Machine-learning estimates, not calculations

We ran ML-DFT (r2SCAN) on migration of the Si interstitial in wurtzite GaN (q = 0) and found that its migration barrier is 1.34 eV.
When migration of the Co interstitial in 3C-SiC (q = +1) is calculated with estimated DFT (r2SCAN), the migration barrier is 2.53 eV.
When migration of the Si interstitial in diamond-cubic Ge (q = +1) is calculated with ML-DFT (r2SCAN), the migration barrier is 0.62 eV.
When migration of the Cr interstitial in corundum Al2O3 (q = 0) is calculated with ML-estimated DFT (r2SCAN), the migration barrier is 2.92 eV.
We ran ML-predicted DFT (r2SCAN) on migration of the Mo interstitial in bixbyite In2O3 (q = +2) and found that its migration barrier is 1.65 eV.
When migration of the Co interstitial in rutile GeO2 (q = 0) is calculated with surrogate DFT (r2SCAN), the migration barrier is 0.34 eV.
When Br migration by the interstitial mechanism in AlAs in F-43m (zinc-blende, charge -1) is calculated with estimated hybrid DFT (HSE06), the migration barrier is 1.29 eV.
We ran ML-predicted DFT (r2SCAN) on migration of the C interstitial in tetragonal ZrO2 (q = -2) and found that its migration barrier is 1.52 eV.